Values estimated by a neural network for possibly hypothetical materials

ML-r2SCAN meta-GGA gives rhombohedral Bi8 Ge3 S24 Si3 in R3c a C44 of 16.7 GPa.
ML-r2SCAN meta-GGA gives triclinic O6 S1 Si1 Tb2 Zr1 in P1 a C44 of 65.4 GPa.
ML-r2SCAN meta-GGA gives triclinic F1 Ge4 Na5 O16 Y4 in P-1 a C44 of 44.3 GPa.
ML-r2SCAN meta-GGA gives PdZr2S4 in Fd-3m a C44 of 29.4 GPa.
ML-r2SCAN meta-GGA predicts that orthorhombic tin radium copper oxide SnRaCu2O4 in Amm2 has a C44 of 15.7 GPa.
ML-r2SCAN meta-GGA gives hexagonal La7Ni3 intermetallic in P63mc a C44 of 8.7 GPa.
ML-r2SCAN meta-GGA gives tetragonal In8 Si1 in I4/mmm a C44 of 3.6 GPa.
ML-r2SCAN meta-GGA predicts that tetragonal Zr4Pt3Ir intermetallic in I4/mmm has a C44 of 51.4 GPa.
ML-r2SCAN meta-GGA gives rhombohedral titanium tungsten carbide Ti2W2C3 in R-3m a C44 of 162.3 GPa.
ML-r2SCAN meta-GGA gives Na8Zr18N27 in Ibca a C44 of 74.6 GPa.
ML-r2SCAN meta-GGA predicts that rhombohedral vanadium gallium lead carbide V2Ga3Pb3C in R3m has a C44 of 16.8 GPa.
ML-r2SCAN meta-GGA gives trigonal C1 N2 Sc6 in P-31m a C44 of 31.3 GPa.